Estimated by a model fitted to DFT

Calculations on the PtAl(110)/ZnAs(100) interface with surrogate r²SCAN+rVV10 (remark: this method failed a lab check: work of separation) yield a W_sep of 1.8 J/m².
Calculations on the ZrNi3(10-11)/RuO2(110) interface with surrogate r²SCAN+rVV10 yield a W_sep of 4.1 J/m².
Calculations on I-42d CuAlS2(101) on R-3m BaSiF6(11-20) with surrogate r²SCAN+rVV10 yield a W_sep of 0.4 J/m².
Calculations on the NbIr3(100)/NiSb(10-10) interface with surrogate r²SCAN+rVV10 yield a W_sep of 3.1 J/m².
Calculations on the FePt(100)/AlGaN2(010) [wurtzite (10-10)] interface with surrogate r²SCAN+rVV10 (remark: this method failed a lab check: work of separation) yield a W_sep of 2.1 J/m².
Calculations on the Na2S(110)/CaF2(110) interface with surrogate r²SCAN+rVV10 yield a W_sep of 0.6 J/m².
Calculations on the CaTi2O4(001)/TiTc(100) interface with surrogate r²SCAN+rVV10 yield a W_sep of 2.6 J/m².
Calculations on the Cu3Al(100)/LaZn5(11-21) interface with surrogate r²SCAN+rVV10 yield a W_sep of 2.7 J/m².
With surrogate r²SCAN+rVV10, we obtain for the Y6WO12(10-11)/BeO(11-20) interface a W_sep of 1.4 J/m².
Calculations on the YSi(111)/Rh(100) interface with surrogate r²SCAN+rVV10 yield a W_sep of 4.2 J/m².
With surrogate r²SCAN+rVV10, we obtain for the Na3AgO2(001)/NaCl(100) interface a W_sep of 0.5 J/m².
With surrogate r²SCAN+rVV10, we obtain for the Co2MnSi(111)/TiSe(10-10) interface a W_sep of 2.7 J/m².
With surrogate r²SCAN+rVV10, we obtain for P6/mmm SrAg5(11-21) on I4/mmm TiAl3(112) a W_sep of 2.1 J/m².
With surrogate r²SCAN+rVV10, we obtain for the LaB6(111)/WSe2(0001) interface (remark: this method failed a lab check: work of separation) a W_sep of 0.4 J/m².
Calculations on TiN(001) in contact with LaScO3(010) (orthorhombic perovskite structure) with surrogate r²SCAN+rVV10 (remark: this method failed a lab check: a work of adhesion's change between two substrates) yield a W_sep of 1.6 J/m².
Calculations on the NiB(110)/ZrGe2(010) interface with surrogate r²SCAN+rVV10 yield a W_sep of 4 J/m².